* monoclinic AgHfF6 (C2/m): ML-hybrid DFT (HSE06) estimated bandgap 2.95 eV
* monoclinic Sn2O4As2N2H16Se7 (C2/c): ML-hybrid DFT (HSE06) estimated bandgap 2.78 eV
* triclinic HfBe2Ga2F14 (P1): ML-DD-r²SCANH estimated bandgap 11.26 eV
* tetragonal Dy4HgSe2 (I4/mmm): ML-hybrid DFT (HSE06) (remark: 4f levels left out) estimated bandgap 0.00 eV